Surrogate-model predictions

compound & theory & remark & result \\
\hline
Ru(0001) covered by HfTe$_{5}$(010) & ML-r2SCAN+rVV10 & - & ideal work of separation (W$_{sep}$) 1.45 J m⁻² \\
RbYS$_{2}$(10-14) covered by VB$_{2}$(10-11) & ML-r2SCAN+rVV10 & this method failed a lab check: work of separation & ideal work of separation (W$_{sep}$) 0.83 J m⁻² \\
Au(100) covered by TaB(010) & ML-r2SCAN+rVV10 & - & ideal work of separation (W$_{sep}$) 3.88 J m⁻² \\
GaP(111)A covered by PdCoO$_{2}$(0001) & ML-r2SCAN+rVV10 & this method failed a lab check: work of separation & ideal work of separation (W$_{sep}$) 3.27 J m⁻² \\
Ibam Ba2ZnBi2(011) on R-3m GaGeTe(0001) & ML-r2SCAN+rVV10 & - & ideal work of separation (W$_{sep}$) 0.35 J m⁻² \\
triclinic HfZrO$_{4}$(101) [baddeleyite (-101)] covered by ZnGeN$_{2}$(100) & ML-r2SCAN+rVV10 & - & ideal work of separation (W$_{sep}$) 2.22 J m⁻² \\
Al(111)/Li$_{2}$SiO$_{3}$(100) stack & ML-r2SCAN+rVV10 & this method failed a lab check: a work of adhesion's change between two substrates & separation work 0.47 J m⁻² \\
Ti(0001) covered by Pd$_{3}$Sn(111) & ML-r2SCAN+rVV10 & - & ideal work of separation (W$_{sep}$) 4.53 J m⁻² \\